Estimates for ideal, clean interfaces

tetragonal CoGa3(111)/orthorhombic SnS(100) interface by ML-r2SCAN+rVV10 (remark: this method failed a lab check: work of separation) → work of separation 0.8 J/m²
NaTl-type LiGa(110)/chalcopyrite AgGaTe2(103) interface by ML-r2SCAN+rVV10 (remark: this method failed a lab check: work of separation) → work of separation 1.2 J/m²